# ML estimates (not simulated directly)

- Rh₂BaGe₄S₆ in Pbca, no. 61, I-for-S substitution, in the growth limit that most favours this defect: ML-r2SCAN with HSE06 band edges (remark: further charges may be stable) formation energy with Fermi level at valence band top (charge +1) 0.6 eV
- HgNi₂F₆ in Immm, no. 71: ML-r²SCAN electron mass (along c) 0.5 m_e
- C₁₂H₁₈ in R3̄, no. 148: ML-r2SCAN+rVV10 shifted to the HSE06 gap refractive index at 589 nm (across c) 1.8
- Zn₇B₄S₁₃ in C2/c, no. 15: ML-r2SCAN+rVV10 shifted to the HSE06 gap refractive index at long wavelengths 2.3